The following values are all machine-learning estimates of the named functional's results, rather than calculations or measurements. Some random noise has been added.

The value we adopt for the ML-estimated HSE06 pairwise binding energy of the C-on-O substitution paired with one S atom in an interstitial position at nearest-neighbour distance in Sc2O3 (remark: all defects neutral) is 3.29 eV.
The ML-estimated HSE06 prediction for the binding energy of a vacant N site as a nearest neighbour of one La atom in place of a host B atom in cubic BN (remark: all defects neutral) is 5.96 eV.
Result for a pair of adjacent defects in zinc-blende GaP comprising an interstitial Nb atom and the Cl_P substitutional defect, ML-estimated HSE06 level, neutral-pair binding energy (positive when the pair is more stable than its separate neutral parts): 0.71 eV.
According to ML-estimated HSE06, the neutral-pair binding energy for a pair of adjacent defects in wurtzite ZnO comprising Sr on the Zn sublattice and Hf at an interstitial site equals about 0.6 eV.
The table lists the ML-estimated HSE06 binding energy (drop in energy from two distant neutral defects to one neutral pair) for vanadium on the Sn sublattice immediately neighbouring one Zr atom in an interstitial position in litharge-type SnO as -0.3 eV.
With the ML-estimated HSE06 functional, the association energy (energy released on pairing, with all species neutral) for monolayer WSe2 containing an adsorbed Mn atom and a single Te atom replacing Se as nearest neighbours works out to about 1.4 eV.
The binding energy (neutral pair relative to its separate neutral parts, positive if bound) that ML-estimated HSE06 assigns to a single H interstitial directly beside B at an interstitial site in zinc-blende GaSb is 2.7 eV.
The binding energy (cost of moving the two defects far apart, all species neutral) that ML-estimated HSE06 assigns to the Na_i defect and the S interstitial on neighbouring sites in MgO (Fm-3m) is about 5.0 eV.
Using ML-estimated HSE06, we find that the binding energy (energy released when two neutral defects form a neutral pair) for a pair of adjacent defects in monolayer WS2 comprising the Co adatom and the Al adatom is 1.4 eV.
Checked the ML-estimated HSE06 pair binding energy (energy of the isolated neutral defects minus that of the neutral pair) for the nearest-neighbour pair of Sb at a site normally held by Te and the Fe_Zn substitutional defect in ZnTe and got about 2.1 eV.
If ML-estimated HSE06 is used for the nearest-neighbour pair of Co substituting for Sn and a single La atom replacing Sn in litharge-type SnO, the resulting complex binding energy (sum of the two neutral formation energies minus that of the neutral pair) is 0.37 eV.
The ML-estimated HSE06 result for the neutral-pair binding energy (positive when the pair is more stable than its separate neutral parts) of one Cl atom in an interstitial position adjacent to Be occupying one Ga site in GaSb (F-43m) is 1.18 eV.
For an extra Zr atom between lattice sites adjacent to Na occupying one Ga site in crystalline InGaZnO4, with Ga and Zn ordered in rows, we find the ML-estimated HSE06 binding energy (separated minus paired, all defects neutral) to be 5.5 eV.
In the ML-estimated HSE06 description of bixbyite In2O3 containing P occupying one O site and H occupying one O site as nearest neighbours (remark: all defects neutral), the pairwise binding energy is about -0.2 eV.
Property: pairwise binding energy; system: the V_F defect and an interstitial H atom in adjacent positions in the fluorite CaF2 lattice (remark: all defects neutral); ML-estimated HSE06 value: 1.9 eV.
For the pair dissociation energy (energy needed to split the neutral pair into isolated neutral defects) of Be occupying one Ga site directly beside one Hf atom in an interstitial position in Ga2O3 (C2/m), ML-estimated HSE06 yields 5.4 eV.
In the case of Cl at an interstitial site next to an extra N atom between lattice sites in SrTiO3 (I4/mcm) (remark: all defects neutral), the pairwise binding energy from ML-estimated HSE06 is 1.29 eV.
The ML-estimated HSE06 pair stabilization energy (energy saved by combining two neutral defects into a neutral complex) for one Cu atom in an interstitial position with Si occupying one O site as its nearest neighbour in hexagonal La2O3 is 2.9 eV.
